Estimates, from a fitted model

For each compound: ML-estimated atomic volume Ω [Å³/atom]; ML-estimated formation enthalpy [eV/atom]
U2Au (P63/mmc): 22 -0.13
UH6Ti2O10: 10.6 -2.17
U3Cu2H10Ti2O20: 10.8 -2.10
U3PbC2N4O2: 15.1 -1.47
UCo4As2: 13.8 -0.49
Th2Sn: 31 -0.56
U2Te2PdO12: 14.9 -2.12
UCu2Ge2 (I4/mmm): 16.8 -0.35
UBrO: 22 -2.81
UAl4Br6O: 28 -1.45
Mg2Pu: 26 -0.11
Rb2Th3ZnS8O32: 14.2 -2.23
BaUH2SeO7: 14.5 -2.19
Po3Al2: 34 -0.43
U3C4Cl6O10: 19.7 -2.07
NpAgSO5: 14.7 -1.95